Rough figures, taken from calculations and perturbed at random

InGaZnO4 (P2/m), W on In's site next to Zn on Ga's site, an ordered alloy / approximate DFT-HSE06 / (+/0) charge transition level below the CBM: 0.34 eV
hafnium zirconate (Pc), defect pair of a La-on-Zr substitution and an Y-on-Zr substitution, ordered alloy / approximate DFT-HSE06 / binding energy of the complex for La_Zr′ + Y_Zr′ → (La_Zr–Y_Zr)′′ (positive = bound): 0.19 eV
sapphire (aluminium oxide), defect pair of an Y-on-Al substitution and a missing O atom / approximate DFT-HSE06 / (2+/+) charge transition level above the VBM: 3.36 eV
monoclinic zirconium oxide (P21/c), defect pair of a missing O atom and a missing Zr atom / approximate DFT-HSE06 (remark: the host may rearrange around v_O–v_Zr(+1); the host may rearrange around v_Zr(-1); v_Zr can rearrange into a lower defect) / binding energy of the complex for v_O^•• + v_Zr′ → (v_O–v_Zr)^• (positive = bound): 1.96 eV
c-elemental silicon, defect pair of an interstitial C atom and an interstitial O atom / approximate DFT-HSE06 / binding energy of the complex for C_i^• + O_i^× → (C_i–O_i)^• (positive = bound): 1.26 eV
zinc-blende InP (F-43m), Sn on In's site next to a vacancy of In / approximate DFT-HSE06 (remark: Sn_In–v_In(+1) can rearrange into a lower defect; Sn_In–v_In can rearrange into a lower defect; v_In(0) can rearrange into a lower defect; the host may rearrange around v_In(0); v_In can rearrange into a lower defect) / binding energy of the complex for Sn_In^• + v_In^× → (Sn_In–v_In)^• (positive = bound): -0.35 eV
zinc-blende cadmium(II) telluride (F-43m), defect pair of an Ag-on-Cd substitution and an interstitial H atom / approximate DFT-HSE06 / binding energy of the complex for Fermi energy at the valence band edge (positive = bound): 0.52 eV
C54 titanium disilicide, Mn–vacancy pair moving on the Ti sublattice / approximate DFT-r2SCAN / E_m along [0 1 1]: 3.97 eV
4H-carborundum, defect pair of a Cl-on-C substitution and a Ti-on-Si substitution / approximate DFT-HSE06 / binding energy of the complex for Cl_C′ + Ti_Si^× → (Cl_C–Ti_Si)′ (positive = bound): 1.28 eV
monoclinic HfO2 (P21/c), Y on Hf's site next to interstitial F / approximate DFT-HSE06 (remark: the host may rearrange around Y_Hf–F_i(-1); Y_Hf–F_i can rearrange into a lower defect) / (−/2−) charge transition level above the VBM: 1.49 eV
zinc-blende gallium(III) arsenide, Zr–vacancy pair moving on the Ga sublattice, doubly negative / approximate DFT-r2SCAN / ΔE_m for 3D migration: 2.2 eV
rhombohedral perovskite lanthanum aluminum oxide, defect pair of a F-on-O substitution and a Sr-on-La substitution / approximate DFT-HSE06 / binding energy of the complex for F_O^• + Sr_La^× → (F_O–Sr_La)^• (positive = bound): 0.44 eV